crystal, space group, case, method, remark, result
BeCaFO4P, P21/c, -, ML-r²SCAN, -, optical dielectric constant 2.58
BCo32Si15, Cm, -, ML-r²SCAN, -, bulk modulus K 233 GPa
TiAlPt2, P4/mmm, -, "ML-r2SCAN, from the Fermi surface", -, mean free-carrier plasma frequency ωpl 5.29 eV
Zr4PtSi, P4/mcc, -, ML-r²SCAN, -, intraband plasma frequency 2.69 eV
MnMo/amorphous HfO2, -, -, ML-r²SCAN, a learned potential made the glass, work of adhesion Wad for rigid separation 2.84 J m-2
(20-1) C5Ca4Hf2Zr6 surface, C2/m, -, ML-r²SCAN, -, surface energy 0.92 J m-2
ordered Sr0.25Ca1.75CO6, Pbcm, -, ML-r2SCAN+U, -, estimated energy band gap 2.87 eV
Ni(111) on CeO2(110) (fluorite structure), -, -, ML-r2SCAN+rVV10 with HSE06 band edges, -, Schottky barrier Φn 0.90 eV
B2Fe5Ge, I4/mcm, "(B_Ge + Ge_B) defect complex, charge: 0", ML-r²SCAN, -, formation energy of a close antisite pair 1.58 eV
CaReCl6, P-31c, -, ML-r2SCAN+rVV10, -, estimated energy band gap 1.93 eV
(02-21) Mo3Ni2O12Zn surface, R-3m, -, ML-r2SCAN+U, -, surface energy 0.54 J m-2
CeNP3Y3, Cmmm, -, ML-r²SCAN, -, bulk modulus K 92 GPa